(110) cubic NaZnAs surface (space group No. 216) by ML-r2SCAN+rVV10 → valence band maximum below the vacuum level 3.60 eV
La2SiO5(100)–Cu3Au(111) interface by ML-r2SCAN+rVV10 (remark: this method failed a lab check) → interface separation energy 0.91 J/m^2
glassy SiO2–SrO–Al2O3 (74.1 mol% SiO2, 20.1 mol% SrO, 5.8 mol% Al2O3) by an ML model of a learned potential → mass density 2.73 g cm⁻³
NaTaO3(001)–AgMg(110) interface by ML-r2SCAN+rVV10 with HSE06 band edges → Schottky barrier height for electrons 0.00 eV
KBr(100)/AlSb(100) heterostructure by ML-r2SCAN+rVV10 with HSE06 band edges → ΔEv (film relative to the substrate) -3.45 eV
simple hexagonal tin, V_Sn migration, path: the easiest by ML-r2SCAN on a learned potential's paths → migration energy barrier 0.16 eV
AlSb(001) contacted by Hf2Si by ML-r²SCAN → interface energy 1.02 J/m^2
(001) orthorhombic Ru7Bi9O32 surface (space group No. 42) by ML-r²SCAN → surface energy per unit area 0.74 J/m^2